# Surrogate-model predictions for materials that may not exist

ML-r²SCAN run on AlGa2Zn3 in Cmmm finished: optical reflectivity R at 633 nm = 83 %
ML-r²SCAN run on La3Ag2Zn3 in Cmcm finished: optical reflectivity R at 633 nm = 65 %
ML-r²SCAN run on La2MgCu9 in P4/mmm finished: optical reflectivity R at 633 nm = 64 %
ML-r²SCAN run on TiRe2 in I4/mmm finished: optical reflectivity R at 633 nm = 59 %
ML-r²SCAN run on ordered Ca0.5Sr0.5Cu in Amm2 finished: optical reflectivity R at 633 nm = 65 %
ML-r²SCAN+rVV10 run on Y4GeBi3Sb2 in R-3m finished: optical reflectivity R at 633 nm = 41 %
ML-r²SCAN run on Zr4NbAl3 in P4/mmm finished: optical reflectivity R at 633 nm = 58 %
ML-r²SCAN run on Co11Al in I41/amd finished: optical reflectivity R at 633 nm = 64 %
ML-r²SCAN run on La4Y6Al4In9Ag8 in C2/m finished: optical reflectivity R at 633 nm = 55 %
ML-r²SCAN run on Bi5Pt in Amm2 finished: optical reflectivity R at 633 nm = 70 %
ML-r²SCAN run on Rh3AsSn in Pmc21 finished: optical reflectivity R at 633 nm = 54 %
ML-r²SCAN run on TiRuGa in Cmcm finished: optical reflectivity R at 633 nm = 50 %
ML-r²SCAN run on Ca3SrPd in Pm-3m finished: optical reflectivity R at 633 nm = 71 %
ML-r²SCAN run on Ta2Cr3Ir in R-3m finished: optical reflectivity R at 633 nm = 61 %
ML-r²SCAN run on La6VIn5Te12Pt3 in P-3m1 finished: optical reflectivity R at 633 nm = 37 %
ML-r²SCAN run on TaNi2Zn in P4/mmm finished: optical reflectivity R at 633 nm = 62 %
ML-r²SCAN run on Sc12SnIr9Ru2 in Fm-3m finished: optical reflectivity R at 633 nm = 59 %
ML-r²SCAN run on TiAg2Al2 in Cmmm finished: optical reflectivity R at 633 nm = 58 %
ML-r²SCAN run on Er2Zn17 in R-3m finished: optical reflectivity R at 633 nm = 58 %
ML-r²SCAN+rVV10 run on Rb3Ag2PdBr9 in P4/nbm finished: optical reflectivity R at 633 nm = 32 %
ML-r²SCAN run on BaNiCoGa2 in P4/nmm finished: optical reflectivity R at 633 nm = 60 %
ML-r²SCAN run on Ni2InP in P21/c finished: optical reflectivity R at 633 nm = 54 %
ML-r²SCAN run on ScIr2Sb in Fmmm finished: optical reflectivity R at 633 nm = 53 %
ML-r²SCAN run on Zr6Nb2VZnCu4 in P4/mmm finished: optical reflectivity R at 633 nm = 57 %